All results below come from a machine-learned surrogate that estimates what the named method would give; none is a calculation or measurement. Some random noise has been added.

Within the estimated HSE06 approximation, the binding energy (separated minus paired, all defects neutral) for cubic BN with Si occupying one N site sitting right next to an extra Mn atom between lattice sites takes the value 4.2 eV.
According to estimated HSE06, the binding energy (cost of moving the two defects far apart, all species neutral) for anatase TiO2 containing a single P atom replacing O and interstitial Pt as nearest neighbours equals about 2.6 eV.
If you need the defect-pair binding energy for an extra Ti atom between lattice sites and Ta on the Zn sublattice side by side in zinc-blende ZnTe (remark: all defects neutral), estimated HSE06 gives 1.91 eV.
The estimated HSE06 number for the pair binding energy of a single Mn interstitial and a single In atom replacing Ga in adjacent positions in the GaN lattice (remark: all defects neutral) is 0.77 eV.
With exchange and correlation described by estimated HSE06, the defect-pair binding energy (all species neutral, positive for attraction) for the nearest-neighbour configuration of the Ag-on-Zn substitution and a single Si atom replacing S in ZnS is about 1.2 eV.
For a complex of one O atom in place of a host N atom and an interstitial Cr atom at nearest-neighbour separation in bulk hexagonal BN, estimated HSE06 gives the pair binding energy (energy of the isolated neutral defects minus that of the neutral pair) as 1.04 eV.
Using estimated HSE06, we find that the pairing energy (isolated neutral defects minus neutral pair, positive if bound) for a complex of one Te atom in place of a host Se atom and Br occupying one Se site at nearest-neighbour separation in ZnSe is about 0.9 eV.
In the case of a defect pair in Y2O3 (Ia-3) with Ge on the Y sublattice next to Fe substituting for Y, the binding energy (separated minus paired, all defects neutral) from estimated HSE06 is about 1.04 eV.
The estimated HSE06 number for the neutral-pair binding energy of the 1NN complex of Pt at a site normally held by Ga with an interstitial W atom in wurtzite GaN is 4.8 eV.
Estimated HSE06 | the Cr_In substitutional defect and one Fe atom in an interstitial position in adjacent positions in the In2O3 (Ia-3) lattice | binding energy (separated minus paired, all defects neutral) | 1.14 eV
For reference, the estimated HSE06 neutral-state binding energy for Pd occupying one Ga site with one H atom in place of a host As atom as its nearest neighbour in GaAs (F-43m) is about 1.5 eV.
For Si occupying one As site immediately neighbouring a single Bi atom replacing As in AlAs, estimated HSE06 gives the neutral complex binding energy as about 0.2 eV.
[estimated HSE06] The pair binding energy for the 1NN complex of interstitial Mo with the Al-on-Cu substitution in Cu2O (Pn-3m) (remark: all defects neutral) is 2.1 eV.
For the pair binding strength (energy by which the neutral pair lies below its separate neutral constituents) of La at a site normally held by Si and one Se atom in place of a host C atom side by side in SiC (F-43m), estimated HSE06 yields about 2.1 eV.
The table lists the estimated HSE06 defect binding energy (pair and separate parts all uncharged, positive means bound) for a defect pair in zinc-blende GaSb with substitutional As on the Ga site next to a single Zr interstitial as about 1.1 eV.
